Estimates, from a fitted model

Columns: ML-estimated Debye θ [K]; ML-estimated formation enthalpy [eV/atom]; ML-estimated incompressibility [GPa]
Pt3SrSe (P4/nmm, No. 129) | 189 -0.75 117
Pd0.034Ni0.816V2Se4 | 267 -0.76 81
Fe3MgO | 478 -0.77 139
Fe5Tm3O12 | 504 -2.6 164
Ti3P | 413 -0.9 145
V5AlB2 | 677 -0.53 194
V1.2Ni0.85Bi0.8Se4 | 205 -0.58 58
ZrGePd2 | 225 -0.8 145
MgLi2Ge | 463 -0.42 42.7
Mn0.96Fe0.04NiGe | 376 -0.32 115
As0.5P1.5Pb2O5 | 239 -1.9 43.2
Pt3Al4Er3 | 263 -1.1 121
Ir2RbTe6 | 166 -0.40 45.8
SmP3Ni5 | 423 -0.8 166
LaSnGa4Si2 | 285 -0.33 72
GdCoSb (F-43m) | 272 -0.75 88
AuV | 283 -0.07 177
NbGeLa | 250 -0.66 76
SnPd2La2 | 206 -0.9 73
EuGe2Ru3 | 306 -0.44 139
VNb2Se4 (C2/m, No. 12) | 274 -1.0 91
Ba0.66Sr0.34Pb3 | 128 -0.45 34.4
Al3Cl7 | 175 -1.6 9.6
VKS2 | 302 -1.3 47.2